{"formula": "Mg₃Ag₂Bi", "sg": "P4/mmm", "xc": "ML-r²SCAN", "ΔHf [eV per atom]": -0.14}
{"formula": "cubic silver phosphate (110) grown on silica(001) [I4̄2d]", "xc": "ML-r2SCAN+rVV10 with HSE06 band edges", "valence band offset of Ag₃PO₄ with respect to SiO₂ [eV]": 2.71}